Estimates for ideal, clean interfaces

ML-r2SCAN+rVV10 run on TbHg(110) deposited on Lu2Sn2O7(110) (remark: this method failed a lab check: work of separation) finished: interface separation energy = 2.7 J/m^2
ML-r2SCAN+rVV10 run on TaN-ended Ta2N(−12−11) (ε-Fe2N type) covered by Ti(0001) (remark: this method has passed no lab check, and failed one on pairs that react) finished: work of interfacial separation per unit area = 4.46 J/m^2
ML-r2SCAN+rVV10 run on P6/mmm NbAu2(11-20) on I4/mcm Fe2B(211) finished: interface separation energy = 3.9 J/m^2
ML-r2SCAN+rVV10 run on Mo(110) deposited on hexagonal CdSe(10-10) (remark: this method failed a lab check: work of separation) finished: interface separation energy = 1.89 J/m^2
ML-r2SCAN+rVV10 run on NaInS2(10-11) deposited on Na2Te(110) finished: interface separation energy = 0.42 J/m^2
ML-r2SCAN+rVV10 run on Na(110) deposited on NbGa3(101) finished: interface separation energy = 1.41 J/m^2
ML-r2SCAN+rVV10 run on Fm-3m RbF(100) on Fm-3m SnF3(100) finished: interface separation energy = 0.21 J/m^2
ML-r2SCAN+rVV10 run on Pm-3m BaSnO3(110) on Fdd2 Ag2O3(010) finished: interface separation energy = 1.81 J/m^2
ML-r2SCAN+rVV10 run on Mn2Au(103) deposited on CrN(100) (remark: this method failed a lab check: work of separation) finished: interface separation energy = 1.96 J/m^2
ML-r2SCAN+rVV10 run on YPd3(100) deposited on NdSe(100) finished: interface separation energy = 2.54 J/m^2
ML-r2SCAN+rVV10 run on I41/amd Sn(100) on P2/c ScNbO4(010) (remark: this method failed a lab check: work of separation) finished: interface separation energy = 0.45 J/m^2
ML-r2SCAN+rVV10 run on InBi(001) deposited on InBO3(10-14) (remark: this method failed a lab check: work of separation) finished: interface separation energy = 0.42 J/m^2
ML-r2SCAN+rVV10 run on YPt3(111) deposited on SiSe2(100) (remark: this method failed a lab check: work of separation) finished: interface separation energy = 0.66 J/m^2
ML-r2SCAN+rVV10 run on ZnAl2Se4(100) deposited on FeP2(101) finished: interface separation energy = 0.7 J/m^2
ML-r2SCAN+rVV10 run on P-3m1 Ta2C(01-11) on Pm-3m NdHg(111) finished: interface separation energy = 2.43 J/m^2
ML-r2SCAN+rVV10 run on Al(111) deposited on FeB(110) finished: interface separation energy = 2.97 J/m^2